Surrogate-model predictions

diamond cubic Si (space group Fd-3m), Cr interstitial paired with an extra Cu atom between lattice sites at nearest-neighbour distance by ML-estimated HSE06 → association energy for Cr_i(+1) + Cu_i(0) → Cr_i–Cu_i(+1) 0.58 eV
bulk 2H-MoS2, Zn at a site normally held by Mo and a single Mn interstitial on neighbouring sites by surrogate HSE06 → pair binding energy for a Fermi level at mid-gap 2.47 eV
InGaZnO4 (space group P2/m), Li occupying one In site in the first coordination shell of the Sc_In substitutional defect, an ordered alloy by ML-estimated HSE06 → E_B (neutral) 0.21 eV
hexagonal BN, B_N-Sn_B pair by surrogate HSE06 → reaction energy gain for B_N(-1) + Sn_B(0) → B_N–Sn_B(-1) 3.4 eV
monoclinic HfO2, As_O-N_i pair by ML-HSE06 → binding energy of the pair in charge state +6 0.34 eV
HfZrO4 (space group Pc), mobile interstitial Cu with charge 0, ordered ferroelectric by ML-predicted r2SCAN → migration energy 1.21 eV
zinc-blende SiGe, interstitial Ni atom in the first coordination shell of a single B atom replacing Ge, an ordered alloy by ML-estimated HSE06 → defect-pair binding energy for B_Ge(-1) + Ni_i(0) → B_Ge–Ni_i(-1) 0.18 eV
ZnSe, Ge_int carrying total charge +1, zinc-blende by ML-r2SCAN → migration barrier 0.73 eV
wurtzite GaN, Si in place of one Ga atom next to a Cr atom at an interstitial site by estimated HSE06 → binding energy at E_F = mid-gap -0.44 eV
alpha-Al2O3 (space group R-3c), nearest-neighbor pair of La on the Al site and Fe substituting for Al by estimated HSE06 → binding energy with pair and constituents neutral 0.31 eV
C (space group Fd-3m), cadmium migration by the interstitial mechanism, diamond-cubic, charge +1 by surrogate r2SCAN → long-range migration barrier 2.14 eV
w-AlN, 1NN complex of the Ga_Al substitutional defect with the As_N substitutional defect by estimated HSE06 (remark: shallow levels aren't counted) → ε(+3/+2) above the valence band maximum 0.48 eV